Machine-learning estimates, not calculations

Task: estimate the ML-predicted r²SCAN+rVV10 result for orthorhombic BiTi8O7(010) deposited on orthorhombic YGe3(010).
Answer: ideal work of separation 2.1 J m⁻²

Q: What does ML-predicted r²SCAN+rVV10 give for orthorhombic CaAg(001) deposited on cubic RhSi(110)?
A: The ideal work of separation is 2.13 J m⁻².

Q: What does ML-predicted r²SCAN+rVV10 give for a Na(110) coating on CdF2(111) (fluorite structure) (remark: this method failed a lab check: a work of adhesion's change between two substrates)?
A: The ideal work of separation is 2.17 J m⁻².

Q: What does ML-predicted r²SCAN+rVV10 give for P4/mbm Ta3B2(100) on Pm-3m Ti3AlC(111)?
A: The ideal work of separation is 5.18 J m⁻².

Q: What does ML-predicted r²SCAN+rVV10 give for tetragonal Ta3B2(100) deposited on cubic YNiBi(100) (remark: this method failed a lab check: work of separation)?
A: The ideal work of separation is 3.44 J m⁻².

Task: estimate the ML-predicted r²SCAN+rVV10 result for cubic TaN(100) deposited on hexagonal LaGa2(10-11).
Answer: ideal work of separation 1.73 J m⁻²

Task: estimate the ML-predicted r²SCAN+rVV10 result for chalcopyrite CuAlTe2(110) deposited on c-BN(110).
Answer: ideal work of separation 0.33 J m⁻²

Q: What does ML-predicted r²SCAN+rVV10 give for C2/m TaAs2(20-1) on P-3m1 TiS2(0001) (remark: this method failed a lab check: work of separation)?
A: The ideal work of separation is 0.51 J m⁻².

Q: What does ML-predicted r²SCAN+rVV10 give for rhombohedral GeTe(11-20) deposited on chalcopyrite CuAlTe2(103)?
A: The ideal work of separation is 0.45 J m⁻².

Q: What does ML-predicted r²SCAN+rVV10 give for Ir(001) on Al-ended Nb2AlC(0001) (211 MAX structure) (remark: this method has passed no lab check, and failed one on pairs that react)?
A: The ideal work of separation is 5.93 J m⁻².

Task: estimate the ML-predicted r²SCAN+rVV10 result for tetragonal Sn(100) deposited on β′-TaRu(101).
Answer: ideal work of separation 2.86 J m⁻²

Q: What does ML-predicted r²SCAN+rVV10 give for Pm-3m Pd3Sn(111) on R-3m SnSb2Te4(0001) (remark: this method failed a lab check: work of separation)?
A: The ideal work of separation is 1.06 J m⁻².

Q: What does ML-predicted r²SCAN+rVV10 give for hexagonal Nb3Se4(11-20) deposited on cubic LaSn3(100)?
A: The ideal work of separation is 1 J m⁻².

Task: estimate the ML-predicted r²SCAN+rVV10 result for cubic CdF2(111) deposited on rhombohedral MoS2(0001).
Answer: ideal work of separation 0.3 J m⁻²

Q: What does ML-predicted r²SCAN+rVV10 give for trigonal PtSe2(0001) deposited on cubic SrTl(111)?
A: The ideal work of separation is 1.14 J m⁻².

Q: What does ML-predicted r²SCAN+rVV10 give for pyrochlore Bi2Ir2O7(100) deposited on tetragonal Rb2CaH4(001) (remark: this method failed a lab check: work of separation)?
A: The ideal work of separation is 0.67 J m⁻².

Q: What does ML-predicted r²SCAN+rVV10 give for P4/mcc TaTe4(100) on P63/mmc TiSe(10-10)?
A: The ideal work of separation is 1.01 J m⁻².

Task: estimate the ML-predicted r²SCAN+rVV10 result for Pm-3m TiRe(110) on Imma Zn2SnO4(100) [spinel (110)] (remark: this method failed a lab check: work of separation).
Answer: ideal work of separation 2.87 J m⁻²

Task: estimate the ML-predicted r²SCAN+rVV10 result for rhombohedral NaYS2(10-14) deposited on tetragonal SrS2(100).
Answer: ideal work of separation 0.65 J m⁻²

Task: estimate the ML-predicted r²SCAN+rVV10 result for Fm-3m Al(100) on Ccce AuSn4(001).
Answer: ideal work of separation 1.15 J m⁻²

Q: What does ML-predicted r²SCAN+rVV10 give for Pm-3m LuPd(100) on Fm-3m Li2S(111) (remark: this method failed a lab check: work of separation)?
A: The ideal work of separation is 0.92 J m⁻².

Q: What does ML-predicted r²SCAN+rVV10 give for Cmcm NiB(010) on Fm-3m NaBr(100) (remark: this method failed a lab check: work of separation)?
A: The ideal work of separation is 0.43 J m⁻².

Q: What does ML-predicted r²SCAN+rVV10 give for a CoAl(110) coating on SrHfO3(001) (orthorhombic perovskite structure) (remark: this method failed a lab check: a work of adhesion's change between two substrates)?
A: The ideal work of separation is 1.43 J m⁻².

Q: What does ML-predicted r²SCAN+rVV10 give for Ia-3 Gd2O3(110) on P-4m2 Ga2AsP(112) [zincblende (110)]?
A: The ideal work of separation is 1.27 J m⁻².